## Ag₈In₃ (C2/m)
ML-DFT (r2SCAN) results
energy of formation: 0.0 eV per atom

## Ce4O4S3 (Pbam)
ML-DFT (r2SCAN) results
energy of formation: -3.2 eV per atom

## Hf3Zr4Sb2MoS (I-4)
ML-DFT (r2SCAN) results
energy of formation: -0.7 eV per atom

## Y₂VPd (Fm3̄m)
ML-DFT (r2SCAN) results
energy of formation: -0.3 eV per atom